Estimates, from a fitted model

Columns: ML-estimated characteristic Debye temperature [kelvin]; ML-estimated temperature of fusion [K]; ML-estimated highest zone-center phonon frequency [cm⁻¹]
Sr2SmIrO6 | 379 2100 718
Pb4 Sr1 | 122 820 116
Zr1.2Nb0.8TlC (P63/mmc, No. 194) | 340 2100 597
In4 Sc1 Sr1 | 216 1200 193
RuO3 | 437 1000 807
Ni2 Pd1 | 372 1600 271
Co8.4Fe0.6S8 | 426 1400 368
BaCs6Ge4Cu2Se13 | 153 990 310